A fitted model's guesses for possibly hypothetical materials (not simulated directly)

1. 4H-CdBr<sub>2</sub>(0001) [4H polytype] grown on cubic RuS<sub>2</sub>(100): ML-r2SCAN+rVV10 with HSE06 band edges hole barrier from CdBr<sub>2</sub> into RuS<sub>2</sub> -2.1 eV
2. cubic Mg<sub>2</sub>Ge(110) grown on hexagonal InGaO<sub>3</sub>(10-12): ML-r2SCAN+rVV10 with HSE06 band edges hole barrier from Mg<sub>2</sub>Ge into InGaO<sub>3</sub> 3.7 eV
3. orthorhombic YF<sub>3</sub>(101) grown on orthorhombic CuSbS<sub>2</sub>(001): ML-r2SCAN+rVV10 with HSE06 band edges hole barrier from YF<sub>3</sub> into CuSbS<sub>2</sub> -5.2 eV
4. Amm2 BaTiO3(100) on I4/mmm Sr3Ti2O7(001): ML-r2SCAN+rVV10 with HSE06 band edges hole barrier from BaTiO<sub>3</sub> into Sr<sub>3</sub>Ti<sub>2</sub>O<sub>7</sub> 0.1 eV